Estimates, from a fitted model

Columns: ML-estimated resistivity [microhm-centimetres]; ML-estimated bulk modulus [GPa]; ML-estimated highest zone-centre phonon frequency [cm⁻¹]; ML-estimated formation enthalpy [eV/atom]
Cs(OsTe3)2 276 35.5 209 -0.28
Sn2Fe2Tb (I4/mmm) 218 76 243 -0.34
Ti$_5$NiPb$_3$ 138 107 294 -0.29
Re$_{0.53}$W$_{0.47}$O$_3$ 37.8 163 972 -1.82
HfZrTaFe4N 115 206 522 -0.56
KSb$_2$Au$_4$ (I4/mcm) 75 47.0 167 -0.20
LiNi$_2$Se$_2$ 122 56 334 -0.56
NbO$_{0.8703}$Te$_{0.0967}$ (Fm-3m) 55 221 550 -2.02